compound & space group & system & functional & remark & result \\
\hline
Cs2Ge3LiSb & No. 198 & Li_i, growth conditions giving the lowest defect formation energy & ML-r2SCAN with HSE06 band edges & further charges may be stable & formation energy with Fermi level in mid gap 0.7 eV \\
Zn2BeGa4Te9 & C2 & (10-3) surface & ML-r2SCAN+rVV10 & - & ionization potential 5.4 eV \\
PSe2Te(-111) surface & No. 1 & - & ML-r2SCAN+rVV10 & - & surface energy 0.2 J/m2 \\
TiO2-ZrO2-SiO2 glass (molar ratio 63:28:9) & - & - & ML-r2SCAN+rVV10 & a learned potential made the glass & formation energy -3.4 eV/atom \\
Ga2S7V4(20-1) surface & No. 12 & from the bulk band edges & ML-DFT-r2SCAN & - & ionization potential 4.4 eV \\
AlN(10-10) with a V2C overlayer & - & - & ML-r2SCAN with HSE06 band edges & this method failed a lab check & electron barrier 2.4 eV \\
N4Pt3VZr2 & No. 115 & - & ML-DFT-r2SCAN & - & shear modulus 80 GPa \\
C15GeMg32 & No. 229 & - & ML-HSEsol & - & predicted band gap 0.8 eV \\
N2Zr5(100) surface & No. 12 & - & ML-DFT-r2SCAN & - & work function 3.5 eV \\
As42Sb5Te37Se16 glass (at.%) & - & - & ML-r2SCAN+D3 & a learned potential made the glass & predicted gap without tail states 1.1 eV \\
pyroxene-type BiGaO3(010) with a cubic BaF2(111) overlayer & - & - & ML-r2SCAN+rVV10 with HSE06 band edges & - & valence offset (film less substrate) -3.7 eV \\
CaLa4Ru & P21/m & - & ML-DFT-r2SCAN & - & shear modulus 12 GPa \\
CrMg4Te2V2 & No. 7 & - & ML-DFT-HSE06 & - & predicted band gap 0.1 eV \\
ZnO–Ga2O3–HfO2 glass (75.9 mol% ZnO, 14.9 mol% Ga2O3, 9.2 mol% HfO2) & - & - & ML-r2SCAN+rVV10 & a learned potential made the glass & Young's modulus 98 GPa \\
BiLiNd(101) surface & No. 62 & - & ML-r2SCAN+rVV10 & - & work function 3.1 eV \\
Ag2Sb2Sm & No. 59 & - & ML-DFT-r2SCAN & - & resistivity at 300 K 28 μΩ cm \\
amorphous Zn58Ga20In16As6 oxide & - & - & ML-DFT-r2SCAN & a learned potential made the glass & static dielectric constant 13 \\
Se3TeY3(110) surface & No. 214 & - & ML-r2SCAN+rVV10 & - & surface energy 0.8 J/m2 \\
Ti(0001) on top of Zr-ended orthorhombic perovskite-structured CaZrO3(010) & - & - & ML-r2SCAN+rVV10 with HSE06 band edges & - & electron barrier 1.3 eV \\
β-Ga0.75Al1.25O3/β-Ga2O3 heterojunction, pseudomorphic on β-Al0.5Ga1.5O3(−201) & - & - & an ML model of a dielectric-dependent hybrid + spin-orbit coupling & this method failed a lab check & hole barrier from the first layer into the second -0.3 eV \\
Ba2CaTeO6 & R-3 & Ba on Ca's site & ML-r2SCAN with HSE06 band edges & further charges may be stable & transition level above valence band (+1/0) 0.9 eV \\
a-TiZnO3/1L MoTe2 interface & - & - & ML-r2SCAN with hybrid band edges & a learned potential made the glass; this method failed a lab check & electron barrier 0.9 eV \\
PdScZn & No. 107 & - & ML-DFT-r2SCAN & - & plasma frequency 4.7 eV \\
BaCa2Nb2O10Zn2 & No. 15 & - & ML-DFT-HSE06 & - & static dielectric constant 40 \\
Si28Te57Se15 glass (at.%) & - & - & ML-DFT-r2SCAN & a learned potential made the glass & static dielectric constant 10 \\
Ca & No. 194 & dilute solid solution of antimony & ML-DFT-r2SCAN & - & heat of solution from its element -2.3 eV \\
N2Nb & No. 12 & - & ML-DFT-PBEsol & - & bulk modulus 263 GPa \\
Cd0.625Zn0.375Se/In0.3125Al0.6875As0.5P0.5 heterojunction, pseudomorphic on InP(001) & - & - & ML-HSE06 + spin-orbit coupling & this method failed a lab check & hole barrier from the first layer into the second -0.4 eV \\
amorphous Sc54Y29Si17 oxide & - & - & ML-DFT-r2SCAN & a learned potential made the glass & predicted gap with tail states 4.2 eV \\
RbBr2 & I4/mmm & - & ML-DFT-HSE06 & - & predicted band gap 2.6 eV \\
F-terminated diamond(001) with an Y3Ge5 overlayer & - & - & ML-r2SCAN with HSE06 band edges & this method failed a lab check & electron barrier 0.8 eV \\
Fd-3m MgAl2O4(110) on R-3m RbDyS2(0001) & - & - & ML-r2SCAN+rVV10 with HSE06 band edges & 4f levels left out & valence offset (film less substrate) -4.9 eV \\